Estimates for ideal, clean interfaces

compound  functional  work of separation per unit area [J/m^2]
Cr3C2(001)/Hf3Al3C5(0001) interface  ML-r2SCAN+rVV10  3.5
MgAg(110)/Ta(100) interface  ML-r2SCAN+rVV10  2.6